At the ML-DFT-r2SCAN level, Ni2MnMoAs4 [Pmm2] shows a bulk modulus divided by modulus of rigidity of 1.88. According to ML-r²SCAN+rVV10, I4/mmm Mn3Ga(100) on Pm-3m LaPb3(100) has a work function of Mn3Ga minus that of LaPb3 of 0.74 eV. According to ML-DFT-r2SCAN, BaAu2Bi [I4/mmm] has a DOS at the Fermi level of 0.420 per eV per atom. At the ML-DFT-r2SCAN level, InAgSr4 [C2/c] shows a fraction of daylight transmitted by a 10-nm-thick film of 49.5 %.